In place of calculations or measurements, all entries below give a machine-learned model's estimate of what the named method would yield. Some random noise has been added.

For monolayer MoSe2 containing substitutional Pd on the Mo site and the O_Se substitutional defect as nearest neighbours (remark: all defects neutral), we find the ML-HSE06 pairwise binding energy to be 0.64 eV.
Turning to the 1NN complex of the Au_i defect with Ta on the Si sublattice in zircon, ZrSiO4, the ML-HSE06 pair binding energy (neutral charge states, negative if unbound) amounts to 3.42 eV.
Within the ML-HSE06 approximation, the pair binding strength (energy by which the neutral pair lies below its separate neutral constituents) for C at a site normally held by Mo and substitutional Ba on the Mo site in adjacent positions in the monolayer MoS2 lattice takes the value 2.3 eV.
Q: What is the ML-HSE06 neutral-state binding energy for an extra Ni atom between lattice sites immediately neighbouring substitutional Be on the Al site in zinc-blende AlAs? A: 1.6 eV.
The ML-HSE06 functional places the binding energy (separated minus paired, all defects neutral) for one Sc atom in an interstitial position and one H atom in place of a host O atom side by side in ZnO (P63mc) at about 0.4 eV.
Within ML-HSE06, the pair binding energy (energy of the isolated neutral defects minus that of the neutral pair) for a pair of adjacent defects in zinc-blende AlAs comprising interstitial Ti and Cu occupying one Al site comes to 2.9 eV.
Density functional theory with ML-HSE06 puts the neutral binding energy (referenced to the two isolated neutral defects, positive if pairing is favoured) for a complex of an extra Cr atom on the monolayer and one vanadium atom adsorbed on the sheet at nearest-neighbour separation in monolayer MoS2 at 3.4 eV.
Our ML-HSE06 estimate of the binding energy (drop in energy from two distant neutral defects to one neutral pair) for one vanadium atom in place of a host C atom and one B atom in an interstitial position side by side in C (Fd-3m) is 3.51 eV.
Question: For the Na interstitial captured by a vacancy on the O sublattice in hexagonal La2O3, what is the pair binding energy (neutral charge states, negative if unbound) in ML-HSE06? Answer: about 1.5 eV.
Within ML-HSE06, the defect-defect binding energy for the nearest-neighbour pair of Cl substituting for S and substitutional As on the S site in bulk 2H-WS2 (remark: all defects neutral) comes to 1.1 eV.
At the ML-HSE06 level, the binding energy (separated minus paired, all defects neutral) for an interstitial Mn atom adjacent to Se substituting for C in SiC (P63mc) is about 0.4 eV.
Going by ML-HSE06, the defect-defect binding energy for zinc-blende GaSb with a vacancy on the Ga sublattice sitting right next to the Cl_Sb substitutional defect (remark: all defects neutral) should be 1.8 eV.
For an extra Pt atom between lattice sites and Ta at an interstitial site side by side in TiO2 (I41/amd), the neutral binding energy (referenced to the two isolated neutral defects, positive if pairing is favoured) expected from ML-HSE06 is 0.36 eV.
